Machine-learning estimates, not calculations

* monoclinic HfO2 in P21/c, single Mn atom replacing Hf and one Sc atom in place of a host Hf atom on neighbouring sites: ML-estimated HSE06 (remark: shallow levels aren't counted) +2/+1 level, VBM-referenced 0.23 eV